Machine-learning estimates, not calculations

- orthorhombic YF3, -2 state of S(i): estimated r2SCAN long-range migration barrier 1.1 eV
- GeO2, +2 state of W_int, rutile: ML-predicted r2SCAN rate-limiting migration barrier 2.06 eV
- CdTe [F-43m], C interstitial carrying total charge 0, zinc-blende: surrogate r2SCAN hopping barrier for long-range diffusion 0.77 eV
- Ga2O3 [C2/m], Au(i) carrying total charge +2, β-phase: surrogate r2SCAN diffusion barrier 0.66 eV
- ZnSe, Pd interstitial in the +2 charge state, zinc-blende: ML-estimated r2SCAN diffusion barrier 0.63 eV
- ZnTe, Al interstitial carrying total charge +3, zinc-blende: ML-HSE06 migration barrier 1.14 eV
- TiO2 [I41/amd], interstitial Sn diffusion, anatase, charge +2: ML-HSE06 hopping barrier for long-range diffusion 1.19 eV
- HfZrO4 [Pc], interstitial S diffusion, ordered ferroelectric, charge 0: ML-estimated r2SCAN hopping barrier for long-range diffusion 0.87 eV
- GaP, Zr_int [+2], zinc-blende: ML-estimated r2SCAN hopping barrier for long-range diffusion 1.7 eV
- BAs [F-43m], Pd migration by the interstitial mechanism, zinc-blende, charge 0: surrogate r2SCAN hopping barrier for long-range diffusion 0.99 eV
- Cu2O, interstitial Nb atom [+2], cuprite: ML-predicted r2SCAN diffusion barrier 0.99 eV
- ZrO2 [P21/c], vanadium migration by the interstitial mechanism, monoclinic, charge +5: ML-estimated DFT-HSE06 migration barrier 1.99 eV